Estimated by a model fitted to DFT

We ran ML-r²SCAN+rVV10 on P21212 Pd7Se4(010) on Pm-3n Nb3Ge(110) and found that its separation work is 4.52 J/m^2.

We ran ML-r²SCAN+rVV10 on R-3m PtTe(0001) on F-43m GaAs(111)B (remark: this method failed a lab check: work of separation) and found that its separation work is 0.54 J/m^2.

When the Sc$_{5}$Ge$_{3}$(10$\bar{1}$0)/Al$_{2}$TiO$_{5}$(010) interface is calculated with ML-r²SCAN+rVV10 (remark: this method failed a lab check: work of separation), the separation work is 1.88 J/m^2.

We ran ML-r²SCAN+rVV10 on the BaTiF$_{6}$(10$\bar{1}$0)/BaI$_{2}$(100) interface and found that its separation work is 0.35 J/m^2.

When the TmIn$_{3}$(110)/ScPt$_{3}$(110) interface is calculated with ML-r²SCAN+rVV10, the separation work is 3.7 J/m^2.

We ran ML-r²SCAN+rVV10 on P-3m1 CaZn2As2(10-11) on P-3m1 La2O2S(01-11) and found that its separation work is 1.17 J/m^2.

We ran ML-r²SCAN+rVV10 on the CuBS$_{2}$(101)/Dy$_{2}$O$_{3}$(110) interface and found that its separation work is 1.27 J/m^2.

When Pt3Sn(111) on TaN(11−20) (ε-TaN structure) is calculated with ML-r²SCAN+rVV10 (remark: this method has passed no lab check, and failed one on pairs that react), the ideal work of separation (W$_{sep}$) is 1.46 J/m^2.

When the Pa(101)/LuPO$_{4}$(110) interface is calculated with ML-r²SCAN+rVV10 (remark: this method failed a lab check: work of separation), the separation work is 1.52 J/m^2.

We ran ML-r²SCAN+rVV10 on the Ti$_{3}$Se$_{4}$(10$\bar{1}$0)/CoAl(111) interface and found that its separation work is 2.65 J/m^2.

We ran ML-r²SCAN+rVV10 on the AuZn(111)/GaSe(0001) (P6$_{3}$/mmc) interface (remark: this method failed a lab check: work of separation) and found that its separation work is 0.46 J/m^2.

We ran ML-r²SCAN+rVV10 on the V(110)/Mo$_{5}$Si$_{3}$(101) interface and found that its separation work is 5.08 J/m^2.

When R-3m PtCoO2(0001) on Fm-3m Rb2PtCl6(111) is calculated with ML-r²SCAN+rVV10 (remark: this method failed a lab check: work of separation), the separation work is 1.54 J/m^2.

We ran ML-r²SCAN+rVV10 on the MoN(10$\bar{1}$0)/CoAl(110) interface (remark: this method has passed no lab check, and failed one on pairs that react) and found that its ideal work of separation (W$_{sep}$) is 3.01 J/m^2.

We ran ML-r²SCAN+rVV10 on the HfSi(001)/NiGe(101) interface and found that its separation work is 3.15 J/m^2.

We ran ML-r²SCAN+rVV10 on the ZnGa$_{2}$O$_{4}$(001)/Sc(0001) interface (remark: this method failed a lab check: a work of adhesion's change between two substrates) and found that its ideal work of separation (W$_{sep}$) is 3.22 J/m^2.

When Bi(0001) on InTaO4(010) (wolframite structure) is calculated with ML-r²SCAN+rVV10 (remark: this method failed a lab check: a work of adhesion's change between two substrates), the ideal work of separation (W$_{sep}$) is 0.49 J/m^2.

We ran ML-r²SCAN+rVV10 on the V$_{3}$B$_{2}$(110)/Ti$_{2}$O(01$\bar{1}$1) interface and found that its separation work is 4.6 J/m^2.

We ran ML-r²SCAN+rVV10 on the LaSn$_{3}$(111)/Cd(10$\bar{1}$1) interface and found that its separation work is 1.26 J/m^2.

We ran ML-r²SCAN+rVV10 on Bi(0001) on TiSi2(111) (C49 structure) (remark: this method has passed no lab check, and failed one on pairs that react) and found that its ideal work of separation (W$_{sep}$) is 0.68 J/m^2.

We ran ML-r²SCAN+rVV10 on the RbLuO$_{2}$(0001)/CsBr(110) interface and found that its separation work is 0.24 J/m^2.

When the Mo-terminated MoB$_{2}$(0001)/Zr(0001) interface is calculated with ML-r²SCAN+rVV10 (remark: this method has passed no lab check, and failed one on pairs that react), the ideal work of separation (W$_{sep}$) is 4.15 J/m^2.

When the Cu$_{2}$HgSiTe$_{4}$(110)/AgAlTe$_{2}$(110) interface is calculated with ML-r²SCAN+rVV10, the separation work is 0.64 J/m^2.

When the TiRu(110)/ZnSnF$_{6}$(01$\bar{1}$2) interface is calculated with ML-r²SCAN+rVV10 (remark: this method failed a lab check: work of separation), the separation work is 1.65 J/m^2.